## Cs2Hf(O2)F4 in C2, (10-1) slab
ML-BEEF-vdW, on RPBE's structures results
adsorption energy ΔE_O calculated with the BEEF-vdW functional: 2.3 eV

## Ta7V2Pt8N15 in P1, (100) slab
ML-BEEF-vdW, on RPBE's structures results
adsorption energy ΔE_O calculated with the BEEF-vdW functional: 0.3 eV

## SrSi2Ag15Te12Au6 in Cmcm, (021) slab
ML-RPBE results
O adsorption energy (RPBE): 0.4 eV

## boron nitride in P6_3mc, (11-20) slab
an ML model of the study of adsorption in HSE06 (starting from r2SCAN's structures) results
HSE06 adsorption energy of CO: -0.9 eV

## Cd3BeS8 in R3, (10-14) slab
an ML model of the study of adsorption in HSE06+D4 (starting from r2SCAN+rVV10's structures) results
energy change on sulfur adsorption using the HSE06 hybrid functional with Grimme's D4 dispersion: 0.3 eV

## Mn3NiN in Pm-3m, (111) surface
an ML model of the study of adsorption in HSE06 (starting from r2SCAN's structures) results
HSE06 adsorption energy of C: 1.9 eV

## LiV6Sn6 in P6/mmm, (21-30) slab
ML-RPBE results
N adsorption energy (RPBE): -1.7 eV

## Ge2Bi5 in Imma, (121) surface
an ML model of the study of adsorption in HSE06 (starting from r2SCAN+rVV10's structures) results
HSE06 adsorption energy of COOH: -0.1 eV